Machine-learning estimates, not calculations

Q: What does ML-predicted r²SCAN+rVV10 give for hexagonal TaB2(0001) on orthorhombic BaBr2(001) (remark: this method failed a lab check: work of separation)?
A: The work of separation is 0.75 J/m².

Q: What does ML-predicted r²SCAN+rVV10 give for orthorhombic Ag3Sn(001) on monoclinic As2Te3(001) (remark: this method failed a lab check: work of separation)?
A: The work of separation is 0.65 J/m².

Q: What does ML-predicted r²SCAN+rVV10 give for I41md NbP(101) on I41md TaP(103)?
A: The work of separation is 2.49 J/m².

Task: estimate the ML-predicted r²SCAN+rVV10 result for orthorhombic LaRh(010) on orthorhombic SrCaGe(001) (remark: this method failed a lab check: work of separation).
Answer: work of separation 1.13 J/m²

Q: What does ML-predicted r²SCAN+rVV10 give for hexagonal Hf5Ge3(0001) on tetragonal NbP(101)?
A: The work of separation is 3.57 J/m².

Task: estimate the ML-predicted r²SCAN+rVV10 result for pyrochlore La2Sn2O7(100) on cubic ZnS(100).
Answer: work of separation 2.25 J/m²

Q: What does ML-predicted r²SCAN+rVV10 give for Pm-3m HoRh(110) on R-3m PtCoO2(0001)?
A: The work of separation is 5.25 J/m².

Q: What does ML-predicted r²SCAN+rVV10 give for P213 PtAl(100) on I-42d ZnSiAs2(100) (remark: this method failed a lab check: work of separation)?
A: The work of separation is 1.46 J/m².

Task: estimate the ML-predicted r²SCAN+rVV10 result for SnSe(100) [Pnma] on cubic Mg2Ge(110).
Answer: work of separation 0.87 J/m²

Task: estimate the ML-predicted r²SCAN+rVV10 result for hexagonal Re(10-10) on orthorhombic InI(010) (remark: this method failed a lab check: work of separation).
Answer: work of separation 1.36 J/m²

Q: What does ML-predicted r²SCAN+rVV10 give for fluorite-type NiSi2(111) on delafossite PtCoO2(0001)?
A: The work of separation is 5.47 J/m².

Q: What does ML-predicted r²SCAN+rVV10 give for rhombohedral As(0001) on hexagonal SrAg5(0001)?
A: The work of separation is 1 J/m².

Task: estimate the ML-predicted r²SCAN+rVV10 result for the interface between Ag(001) and N-terminated ε-Fe2N-type Ta2N(11−21) (remark: this method has passed no lab check, and failed one on pairs that react).
Answer: work of separation 1.5 J/m²

Task: estimate the ML-predicted r²SCAN+rVV10 result for the interface between In(101) and Ta-terminated TaN(0001) (ε-TaN type) (remark: this method has passed no lab check, and failed one on pairs that react).
Answer: work of separation 3.48 J/m²

Task: estimate the ML-predicted r²SCAN+rVV10 result for δ-NbN(100) on fcc Au(111).
Answer: work of separation 1.73 J/m²

Task: estimate the ML-predicted r²SCAN+rVV10 result for CsCl-type YbIn(100) on cubic Laves phase PrPt2(110).
Answer: work of separation 3 J/m²

Task: estimate the ML-predicted r²SCAN+rVV10 result for cubic RuAl(111) on hexagonal Zr5Al3C(0001).
Answer: work of separation 5.02 J/m²

Task: estimate the ML-predicted r²SCAN+rVV10 result for C2/c Ta2O5(110) on P-1 CaGe2O5(100).
Answer: work of separation 1.43 J/m²

Task: estimate the ML-predicted r²SCAN+rVV10 result for tetragonal ThOTe(001) on monoclinic Al2O3(100).
Answer: work of separation 0.33 J/m²

Task: estimate the ML-predicted r²SCAN+rVV10 result for Fm-3m CdF2(110) on Pnma CaH2(001).
Answer: work of separation 1.38 J/m²

Task: estimate the ML-predicted r²SCAN+rVV10 result for orthorhombic La2TiO5(001) on zinc-blende ZnTe(110).
Answer: work of separation 0.58 J/m²

Task: estimate the ML-predicted r²SCAN+rVV10 result for P42/n Hf3Ge(100) on I4/mcm Mo2B(001).
Answer: work of separation 4.31 J/m²

Task: estimate the ML-predicted r²SCAN+rVV10 result for P4/mmm CoPt(100) on Pm-3m Sr3BiN(110) (remark: this method failed a lab check: work of separation).
Answer: work of separation 1.58 J/m²

Task: estimate the ML-predicted r²SCAN+rVV10 result for orthorhombic Pd2B(010) on cubic CoSi(100).
Answer: work of separation 2.82 J/m²

Task: estimate the ML-predicted r²SCAN+rVV10 result for fcc Pd(100) on orthorhombic CaCl2(100) (remark: this method failed a lab check: work of separation).
Answer: work of separation 0.71 J/m²

Q: What does ML-predicted r²SCAN+rVV10 give for hexagonal Ru(10-10) on hexagonal Co(10-11)?
A: The work of separation is 4.76 J/m².

Task: estimate the ML-predicted r²SCAN+rVV10 result for tetragonal Si3Ge(210) [diamond structure (310)] on monoclinic La2Si2O7(001).
Answer: work of separation 1.71 J/m²

Q: What does ML-predicted r²SCAN+rVV10 give for L10 MnPt(001) on rock-salt LiF(100) (remark: this method failed a lab check: work of separation)?
A: The work of separation is 0.75 J/m².

Q: What does ML-predicted r²SCAN+rVV10 give for cubic Sc3InN(111) on cubic YMg(110)?
A: The work of separation is 2.72 J/m².

Q: What does ML-predicted r²SCAN+rVV10 give for orthorhombic Cu3Sn(021) on orthorhombic Pd7Se4(110)?
A: The work of separation is 2.16 J/m².

Q: What does ML-predicted r²SCAN+rVV10 give for the interface between Sn(100) and aluminium diboride-type ScB2(10−11) (remark: this method has passed no lab check, and failed one on pairs that react)?
A: The work of separation is 1.9 J/m².

Task: estimate the ML-predicted r²SCAN+rVV10 result for Fm-3m Ni(110) on P21/c La2SiO5(100) (remark: this method failed a lab check: work of separation).
Answer: work of separation 1.54 J/m²